Learned estimates of DFT results for known or invented materials (not first-principles results)

ReRb$_{2}$H$_{9}$ (#182)
functional: ML-r2SCAN meta-GGA
remark: without LO-TO splitting
highest phonon wavenumber at q = 0 (without LO–TO splitting): 2120 cm^-1